Surrogate-model predictions

formula & theory & remark & work of separation [J/m²] \\
\hline
ScPd$_3$(111)/rhombohedral LaAlO$_3$(0001) interface & ML-predicted r2SCAN+rVV10 & this method failed a lab check: work of separation & 1.6 \\
RuAl(110)/SrTl(111) interface & ML-predicted r2SCAN+rVV10 & - & 2.09 \\
Ti$_3$O(10$\bar{1}$0)/TmTl(111) interface & ML-predicted r2SCAN+rVV10 & - & 2.71 \\
ZrH$_2$(101)/Hf(0001) interface & ML-predicted r2SCAN+rVV10 & - & 2.88 \\
CoAl$_2$O$_4$(100)/Zn$_3$P$_2$(001) interface & ML-predicted r2SCAN+rVV10 & - & 1.26 \\
Ta$_2$N(10$\bar{1}$0)/Fe$_4$N(110) interface & ML-predicted r2SCAN+rVV10 & - & 4.2 \\
Mg(10$\bar{1}$0)/HfSi(110) interface & ML-predicted r2SCAN+rVV10 & - & 1.79 \\
P63/mmc RhTe(10-10) on R-3c Zr3O(0001) & ML-predicted r2SCAN+rVV10 & - & 3.24 \\
ZrPtGe(001)/Nb$_4$AlC$_3$(0001) interface & ML-predicted r2SCAN+rVV10 & - & 4.07 \\
SrZnO$_2$(101)/HgCdTe$_2$(001) [zincblende (100)] interface & ML-predicted r2SCAN+rVV10 & - & 0.63 \\
Mo$_2$N(100) with a Zr(0001) overlayer & ML-predicted r2SCAN+rVV10 & this method has passed no lab check, and failed one on pairs that react & 4.49 \\
Fm-3m Co2FeAl(110) on Fddd Ag2SO4(011) & ML-predicted r2SCAN+rVV10 & this method failed a lab check: work of separation & 1.55 \\
WSi$_2$(110)/Na$_2$O(111) interface & ML-predicted r2SCAN+rVV10 & this method failed a lab check: work of separation & 0.58 \\
Pd$_5$B$_2$(100)/YOF(0001) interface & ML-predicted r2SCAN+rVV10 & this method failed a lab check: work of separation & 0.56 \\
GaPO$_4$(10$\bar{1}$2)/MgWO$_4$(010) interface & ML-predicted r2SCAN+rVV10 & - & 1.1 \\
cubic PbTiO$_3$(110)/CdP$_2$(100) interface & ML-predicted r2SCAN+rVV10 & - & 0.93 \\
rhombohedral LaAlO$_3$(0001)/MgH$_2$(101) interface & ML-predicted r2SCAN+rVV10 & - & 1.55 \\
Zr$_2$Ni(101)/RbO(011) interface & ML-predicted r2SCAN+rVV10 & this method failed a lab check: work of separation & 0.86 \\
TmIn$_3$(110)/TiIr$_3$(110) interface & ML-predicted r2SCAN+rVV10 & - & 3.74 \\
InTe(110)/tetragonal GeO$_2$(110) interface & ML-predicted r2SCAN+rVV10 & this method failed a lab check: work of separation & 0.96 \\
Im-3m Li(100) on I4/mmm TiGa3(112) & ML-predicted r2SCAN+rVV10 & - & 1.6 \\
Fm-3m Th(100) on P-3m1 SiTe2(10-10) & ML-predicted r2SCAN+rVV10 & - & 2.73 \\
I4/mmm VNi3(001) on I4/mcm Mo5Ge3(100) & ML-predicted r2SCAN+rVV10 & - & 3.51 \\
Al(100)/TiO$_2$(112) (I4$_1$/amd) interface & ML-predicted r2SCAN+rVV10 & this method failed a lab check: work of separation & 1.13 \\
Pd$_3$S(001)/TiRu(110) interface & ML-predicted r2SCAN+rVV10 & - & 3.54 \\
P4/nmm BiOCl(001) on Pmc21 AlGaN2(100) [wurtzite (11-20)] & ML-predicted r2SCAN+rVV10 & - & 0.38 \\
KMgF$_3$(110)/cubic CdS(110) interface & ML-predicted r2SCAN+rVV10 & - & 0.82 \\
RbN$_3$(100)/CaCN$_2$(11$\bar{2}$0) interface & ML-predicted r2SCAN+rVV10 & - & 0.55 \\
P-4m2 InGaSb2(001) [zincblende (100)] on F-43m ZnTe(100) & ML-predicted r2SCAN+rVV10 & - & 0.87 \\
Pd$_3$Sn(110)/TaN(11$\bar{2}$0) (P$\bar{6}$m2) interface & ML-predicted r2SCAN+rVV10 & - & 3.68 \\
I4/mcm Co2B(101) on I4/mmm HfH2(101) & ML-predicted r2SCAN+rVV10 & - & 3.45 \\
TaSb$_2$(20$\bar{1}$)/Cu$_3$Sn(100) interface & ML-predicted r2SCAN+rVV10 & - & 1.45 \\